Surrogate-model predictions for possibly hypothetical materials (not first-principles results):

Compound & Symmetry & Case & Functional & Remark & Result \\
\hline
amorphous Dy0.6Ta0.4O1.9 on monolayer WSe2 & - & - & ML-r2SCAN with hybrid band edges & a learned potential made the glass; this method failed a lab check; 4f levels left out & electron barrier 1.8 eV \\
RhPd2PtSn2 & Pmc21 & - & ML-DFT-r2SCAN & - & shear modulus 41 GPa \\
PdMn2 & Fd-3m & (210) surface & ML-DFT-r2SCAN & - & work function 4.0 eV \\
rhombohedral BaTiO$_{3}$(11$\bar{2}$0) with an InNbO$_{4}$(110) overlayer & - & - & ML-r2SCAN+rVV10 & this method failed a lab check & work of separation 1.6 J/m² \\
Cd$_{3}$IrO$_{6}$ & #148 & Cd vacancy (V$_{Cd}$) diffusion, ion charge: 2, path: the easiest & ML-r2SCAN on a learned potential's paths & - & migration barrier 1.0 eV \\
TaGaSi & #11 & - & ML-DFT-r2SCAN & - & formation energy -0.3 eV per atom \\
LiBr(100)/CdTe(110) & - & - & ML-r2SCAN+rVV10 with HSE06 band edges & - & valence offset (film less substrate) -1.7 eV \\
LaCuO$_{2}$(01$\bar{1}$2)/AlInP$_{2}$(001) [zincblende (100)] & - & - & ML-r2SCAN+rVV10 with HSE06 band edges & - & valence offset (film less substrate) -1.3 eV \\
Nb$_{2}$AlN & #194 & neutral Nb vacancy (V$_{Nb}$), Nb-rich regime & ML-DFT-r2SCAN & - & formation energy 2.3 eV \\
Y$_{24}$Mg$_{15}$Sc$_{5}$ZnIn$_{3}$ & #174 & - & ML-DFT-r2SCAN & - & estimated band gap 0.0 eV \\
GaAs0.0625Sb0.9375/Zn0.9375Cd0.0625Te on ZnTe(001) & - & - & ML-HSE06 + spin-orbit coupling & this method failed a lab check & hole barrier from the first layer into the second 0.7 eV \\
KBa$_{2}$Ta$_{3}$O$_{10}$ & #123 & - & ML-DFT-r2SCAN & without LO-TO splitting & highest zone-center phonon 898 cm⁻¹ \\
amorphous Sn12Te42S34Ag12 & - & - & ML-r2SCAN+rVV10 & a learned potential made the glass & density 5.3 g/cm³ \\
Ba$_{2}$ZnAs$_{2}$(110) with a Ta(100) overlayer & - & - & ML-r2SCAN+rVV10 & this method failed a lab check & work of separation 1.3 J/m² \\
Sr$_{6}$Te$_{14}$Mo$_{3}$W & #187 & - & ML-DFT-r2SCAN & - & electron effective mass 1.0 electron masses \\
AuAl$_{2}$/3C-SiC(110) interface & - & - & ML-DFT-r2SCAN & - & interface energy 2.1 J/m² \\